Approximate values from a learned model for materials that may not exist (not simulated directly).

Compound, Theory, Interfacial energy [J m-2]
film of VRh₃ on O-terminated diamond(001), ML-r2SCAN, -1.76
film of ZrNi₃ on GaN(10-10), ML-r2SCAN, 1.06
Al on O-terminated diamond(111), ML-r2SCAN, -6.97
film of Hf₃Rh₅ on SiGe(001), ML-r2SCAN, 0.44
film of ZrNi₂Si₂ on ZnS(110), ML-r2SCAN, 0.87
Ho on GaAs(110), ML-r2SCAN, -3.46
film of VRh on InGaAs₂(110), ML-r2SCAN, 0.47
"film of Nb₃Sn on Si(110), with Al segregation", ML-r2SCAN, 0.30
film of FeCo₂Ga on SiGe(110), ML-r2SCAN, 1.78
film of CaAl₂ on InGaAs₂(110), ML-r2SCAN, -0.25
film of C₄₉-TiSi₂ on ZnO(000-1), ML-r2SCAN, -1.64
Sc5Si3 on AlN(000-1), ML-r2SCAN, 1.62
film of Nb₃Ga on AlSb(110), ML-r2SCAN, 0.76
Zr2Ga on GaAs(110), ML-r2SCAN, 0.00
film of Ti₃AlC₂ on CdTe(110), ML-r2SCAN, -0.55
"film of Ta₂B on Si(111), with Cl segregation", ML-r2SCAN, 1.04
film of PdGe on BeTe(001), ML-r2SCAN, 0.96
film of IrSi on CdS(10-10), ML-r2SCAN, 1.55
ZrOs2 on 6H-SiC(000-1), ML-r2SCAN, 1.10
film of AuAl₂ on β-Ga₂O₃(-201), ML-r2SCAN, -2.48
film of Ti₃SiC₂ on Cd₂SeTe(001), ML-r2SCAN, -1.31
film of NbGe₂ on AlAs(110), ML-r2SCAN, 1.29
film of YNi₅ on Si(111), ML-r2SCAN, -1.26
Sc3CoC4 on β-Ga2O3(001), ML-r2SCAN, -2.87
film of In on ZnSe(001), ML-r2SCAN, -0.02
film of YGa₆ on InGaP₂(110), ML-r2SCAN, 0.13
film of ZrCr₂ on AlGaN₂(000-1), ML-r2SCAN, -0.26
YRh5 on ZnS(001), ML-r2SCAN, -0.54
film of MgIn on ZnO(0001), ML-r2SCAN, -3.75
film of VAu₂ on InAlAs₂(001), ML-r2SCAN, 0.65
PdTe2 on Ga2AsSb(110), ML-r2SCAN, 0.45
film of PtAl₂ on ZnS(001), ML-r2SCAN, 0.79